A fitted model's guesses for possibly hypothetical materials

AgAsSe$_2$ (space group P-1); ML-r2SCAN+rVV10 (remark: without LO-TO splitting); ω$_{max}$(Γ): 252 cm^-1
RaZn(SeO$_4$)$_2$ (space group P-3); ML-r2SCAN (remark: without LO-TO splitting); ω$_{max}$(Γ): 919 cm^-1
AgZnTmF6 (space group P-31c); ML-r2SCAN (remark: without LO-TO splitting); ω$_{max}$(Γ): 488 cm^-1
BaGeN$_2$ (space group C2/c); ML-r2SCAN (remark: without LO-TO splitting); ω$_{max}$(Γ): 811 cm^-1
C$_3$H$_8$CoN$_2$O$_6$ (space group P2$_1$2$_1$2$_1$); ML-r2SCAN (remark: without LO-TO splitting); ω$_{max}$(Γ): 3554 cm^-1
FeCoAs (space group P-62m); ML-r2SCAN (remark: without LO-TO splitting); ω$_{max}$(Γ): 305 cm^-1
AgGaSe$_2$ (space group P3m1); ML-r2SCAN (remark: without LO-TO splitting); ω$_{max}$(Γ): 260 cm^-1
NdTbGaAlO$_6$ (space group P2$_1$); ML-HSE06 (remark: without LO-TO splitting); ω$_{max}$(Γ): 739 cm^-1